Machine-learning estimates, not calculations

| crystal | space group | system | functional | remark | result |
|---|---|---|---|---|---|
| monoclinic HfO2 | - | complex of Sn at a site normally held by Hf and Mn on the Hf sublattice at nearest-neighbour separation | ML-estimated HSE06 | shallow levels aren't counted | thermodynamic -2/-4 level above the valence band 4.89 eV |
| AlN | - | complex of a vanadium interstitial and indium replacing aluminum | estimated HSE06 | shallow levels aren't counted | (0/-) charge transition level below the CBM 0.43 eV |
| diamond cubic elemental silicon | Fd-3m, cubic | interstitial vanadium next to substitutional arsenic | surrogate HSE06 | - | binding energy of the complex for As_Si• + vanadium_i× + e⁻ → (As_Si-vanadium_i)× (positive means attraction) 0.49 eV |
| sapphire (Al2O3) | - | nearest-neighbour configuration of the K interstitial and Cl on the O sublattice | surrogate HSE06 | - | binding energy (positive if they attract) (Fermi level at mid-gap) -0.18 eV |
| Si2N2O | Cmc21 | nearest-neighbour pair of substitutional F on the N site and the Na-on-Si substitution | ML-HSE06 | - | binding energy associated with F_N(+2) + Na_Si(-3) → F_N–Na_Si(-1) 4.93 eV |
| HfZrO4 | Pc | tantalum in place of one zirconium atom beside aluminum in place of one hafnium atom, an ordered alloy | surrogate HSE06 | shallow levels aren't counted | ε(-2/-4) − E_V 5.33 eV |
| zinc-blende InP | - | Zn at a site normally held by In paired with B occupying one In site at nearest-neighbour distance | ML-predicted HSE06 | - | binding energy (positive if they attract) (Fermi level at mid-gap) -0.05 eV |
| hexagonal BN | - | Mg on the B site next to Ti at a B site | ML-estimated HSE06 | - | defect-pair binding energy for Mg_B(-1) + Ti_B(-1) → Mg_B–Ti_B(-2) -0.02 eV |
| Ga2O3 | - | H in interstitial configuration carrying total charge -1, β-phase | estimated r2SCAN | - | long-range migration barrier 0.69 eV |
| wurtzite GaN | - | nearest-neighbour pair of an interstitial Ni atom and interstitial Ga | ML-estimated HSE06 | - | Fermi-level-dependent binding energy at the valence band's top -2.15 eV |
| cubic Y2O3 | Ia-3 | S at a site normally held by O directly beside substitutional I on the O site | surrogate HSE06 | - | energy gain upon I_O(+1) + S_O(0) → I_O–S_O(+1) 0.57 eV |
| monoclinic ZrO2 | - | Ag occupying one Zr site with O at a site normally held by Zr as its nearest neighbour | surrogate HSE06 | shallow levels aren't counted | transition level above valence band (0/-1) 1.52 eV |
| α-quartz SiO2 | P3221 | Br_O-P_O pair | ML-estimated HSE06 | shallow levels aren't counted | +2/+1 level below the conduction band minimum 5.82 eV |
| zinc-blende ZnSe | - | Mo on Zn's site next to interstitial Mn | surrogate HSE06 | shallow levels aren't counted | position of the +2/+1 level above the VBM 0.76 eV |
| Ge-I | - | Ge vacancy immediately neighbouring Te substituting for Ge | ML-predicted HSE06 | - | binding energy (positive if they attract) (Te_Ge(+2) + v_Ge(-3) → Te_Ge–v_Ge(-1)) 2.42 eV |
| GeO2 | - | Se interstitial in charge state +2, α-quartz | surrogate r2SCAN | - | migration barrier 1.05 eV |
| zinc-blende AlAs | - | 0 state of interstitial Si | estimated HSE06 | - | migration energy 0.89 eV |
| SiC | P63mc | Y migration by the interstitial mechanism, 4H, charge +3 | ML-r2SCAN | - | migration barrier 2.64 eV |
| zircon (ZrSiO4) | - | P_Si-Sr_Si pair | ML-predicted HSE06 | shallow levels aren't counted | +2/+1 level, VBM-referenced 0.79 eV |
| β-Si3N4 | P63/m | Nb at a site normally held by Si and C at a site normally held by Si on neighbouring sites | ML-predicted HSE06 | - | energy gain upon C_Si(-4) + Nb_Si(-1) → C_Si–Nb_Si(-5) 0.67 eV |
| C | Fd-3m | Ag on C's site next to interstitial Cu | surrogate HSE06 | - | binding energy (positive if they attract) (Ag_C(0) + Cu_i(+1) → Ag_C–Cu_i(+1)) 2.17 eV |
| cuprite Cu2O | - | complex of Cl in place of one O atom and a N atom occupying an O site | ML-predicted HSE06 | - | binding energy of the neutral pair 1.26 eV |
| In2O3 | Ia-3 | interstitial Mn atom with charge 0, bixbyite | ML-r2SCAN | - | migration barrier 0.65 eV |
| zinc-blende ZnS | - | interstitial Se atoms in the +2 charge state | surrogate HSE06 | - | diffusion barrier 1.16 eV |
| 2H-MoS2 | - | complex of a Nb_Mo substitution and Re at a Mo site | ML-estimated HSE06 | shallow levels aren't counted | ε(0/-1) above the valence band maximum 1.42 eV |
| zinc-blende ZnTe | - | Cl_Te-Ge_Zn pair | estimated HSE06 | - | neutral complex dissociation energy 0.72 eV |
| bixbyite Sc2O3 | - | complex of an Al atom occupying a Sc site and Sb at a Sc site | surrogate HSE06 | - | charge-conserving binding energy for Al_Sc(0) + Sb_Sc(0) → Al_Sc–Sb_Sc(0) 0.25 eV |
| zinc-blende GaP | - | nearest-neighbor pair of Mg substituting for Ga and F at a P site | ML-estimated HSE06 | shallow levels aren't counted | distance of the 0/-1 level below the conduction band 0.77 eV |
| anatase TiO2 | - | I_O-Te_O complex | estimated HSE06 | - | energy lowering upon pairing, I_O(+1) + Te_O(0) → I_O–Te_O(+1) 0.08 eV |
| zinc-blende GaSb | F-43m | B atom occupying a Ga site next to interstitial H | ML-predicted HSE06 | - | charge-neutral pair binding energy 0.65 eV |
| YF3 | - | mobile interstitial Ca with charge +2, orthorhombic | surrogate r2SCAN | - | kinetic barrier to long-range diffusion 1.53 eV |
| wurtzite BeO | - | interstitially diffusing Fe, q = +1 | ML-r2SCAN | - | migration barrier 1.01 eV |